ML estimates for materials that may not exist.

Q: What does ML-r2SCAN with HSE06 band edges give for the IrSn2/SiGe(001) metal-semiconductor junction (remark: this method failed a lab check)?
A: The electron Schottky barrier is 0.83 eV.

Q: What does ML-r2SCAN with HSE06 band edges give for the ZrOs/InAlP2(001) metal-semiconductor junction (remark: this method failed a lab check)?
A: The electron Schottky barrier is 0.94 eV.

Q: What does ML-r2SCAN with HSE06 band edges give for the Re/Si(111) metal-semiconductor junction, with Er segregation (remark: this method failed a lab check; 4f levels left out)?
A: The electron Schottky barrier is 0.35 eV.

Q: What does ML-r2SCAN with HSE06 band edges give for NbAl3 on H-terminated diamond(001) (remark: this method failed a lab check)?
A: The electron Schottky barrier is 4.85 eV.

Task: estimate the ML-r2SCAN with HSE06 band edges result for the TiTe/AlSb(001) metal-semiconductor junction (remark: this method failed a lab check).
Answer: electron Schottky barrier 1.07 eV

Q: What does ML-r2SCAN with HSE06 band edges give for YPb3 on GaSb(001) (remark: this method failed a lab check)?
A: The electron Schottky barrier is 0.09 eV.

Task: estimate the ML-r2SCAN with HSE06 band edges result for the YC2/Si(110) metal-semiconductor junction (remark: this method failed a lab check).
Answer: electron Schottky barrier 0.49 eV

Task: estimate the ML-r2SCAN with HSE06 band edges result for the ZrNi2Si2/ZnO(10-10) metal-semiconductor junction (remark: this method failed a lab check).
Answer: electron Schottky barrier -0.26 eV

Task: estimate the ML-r2SCAN with HSE06 band edges result for TaNi2Ga on H-terminated diamond(110) (remark: this method failed a lab check).
Answer: electron Schottky barrier 4.91 eV

Task: estimate the ML-r2SCAN with HSE06 band edges result for the BePd/AlGaN2(0001) metal-semiconductor junction (remark: this method failed a lab check).
Answer: electron Schottky barrier 1.66 eV

Q: What does ML-r2SCAN with HSE06 band edges give for the ReSi/CdS(0001) metal-semiconductor junction (remark: this method failed a lab check)?
A: The electron Schottky barrier is 0.18 eV.

Task: estimate the ML-r2SCAN with HSE06 band edges result for the SrSi/AlN(0001) metal-semiconductor junction (remark: this method failed a lab check).
Answer: electron Schottky barrier 1.55 eV

Task: estimate the ML-r2SCAN with HSE06 band edges result for VNi2Ga on CdTe(001) (remark: this method failed a lab check).
Answer: electron Schottky barrier 0.33 eV

Task: estimate the ML-r2SCAN with HSE06 band edges result for V2B3 on AlN(0001) (remark: this method failed a lab check).
Answer: electron Schottky barrier 2.81 eV

Task: estimate the ML-r2SCAN with HSE06 band edges result for the ErH2/diamond(111) metal-semiconductor junction (remark: this method failed a lab check; 4f levels left out).
Answer: electron Schottky barrier 4.31 eV

Q: What does ML-r2SCAN with HSE06 band edges give for Y5Sn3 on InGaAs2(110) (remark: this method failed a lab check)?
A: The electron Schottky barrier is -0.17 eV.

Task: estimate the ML-r2SCAN with HSE06 band edges result for the W/AlGaN2(10-10) metal-semiconductor junction (remark: this method failed a lab check).
Answer: electron Schottky barrier 1.73 eV

Task: estimate the ML-r2SCAN with HSE06 band edges result for IrSi on AlN(000-1) (remark: this method failed a lab check).
Answer: electron Schottky barrier 2.34 eV

Task: estimate the ML-r2SCAN with HSE06 band edges result for the CaPb3/BeTe(001) metal-semiconductor junction (remark: this method failed a lab check).
Answer: electron Schottky barrier 1.45 eV

Task: estimate the ML-r2SCAN with HSE06 band edges result for the PdSi/O-terminated diamond(001) metal-semiconductor junction (remark: this method failed a lab check).
Answer: electron Schottky barrier 2.96 eV

Q: What does ML-r2SCAN with HSE06 band edges give for the Ni5Ga3/N-terminated diamond(110) metal-semiconductor junction (remark: this method failed a lab check)?
A: The electron Schottky barrier is 2.44 eV.

Task: estimate the ML-r2SCAN with HSE06 band edges result for the Ti/4H-SiC(000-1) metal-semiconductor junction (remark: this method failed a lab check).
Answer: electron Schottky barrier 0.65 eV

Q: What does ML-r2SCAN with HSE06 band edges give for the Ni3B/3C-SiC(001) metal-semiconductor junction (remark: this method failed a lab check)?
A: The electron Schottky barrier is 0.62 eV.

Task: estimate the ML-r2SCAN with HSE06 band edges result for the Ni2Ga3/Si(110) metal-semiconductor junction (remark: this method failed a lab check).
Answer: electron Schottky barrier 0.52 eV

Task: estimate the ML-r2SCAN with HSE06 band edges result for NbIr on GaN(0001) (remark: this method failed a lab check).
Answer: electron Schottky barrier 1.04 eV

Q: What does ML-r2SCAN with HSE06 band edges give for the LaTe/ZnO(000-1) metal-semiconductor junction (remark: this method failed a lab check)?
A: The electron Schottky barrier is 0.28 eV.

Task: estimate the ML-r2SCAN with HSE06 band edges result for the Mo3Ga/ZnO(000-1) metal-semiconductor junction (remark: this method failed a lab check).
Answer: electron Schottky barrier 0.06 eV

Q: What does ML-r2SCAN with HSE06 band edges give for the MoIr/GaN(0001) metal-semiconductor junction (remark: this method failed a lab check)?
A: The electron Schottky barrier is 1.56 eV.

Task: estimate the ML-r2SCAN with HSE06 band edges result for Ba on c-BN(110) (remark: this method failed a lab check).
Answer: electron Schottky barrier 1.68 eV

Task: estimate the ML-r2SCAN with HSE06 band edges result for the GdSi/F-terminated diamond(111) metal-semiconductor junction (remark: this method failed a lab check; 4f levels left out).
Answer: electron Schottky barrier 0.45 eV

Task: estimate the ML-r2SCAN with HSE06 band edges result for V2AlC on AlP(001) (remark: this method failed a lab check).
Answer: electron Schottky barrier 0.54 eV

Q: What does ML-r2SCAN with HSE06 band edges give for the Ti2In5/Si(110) metal-semiconductor junction, with Zn segregation (remark: this method failed a lab check)?
A: The electron Schottky barrier is 0.49 eV.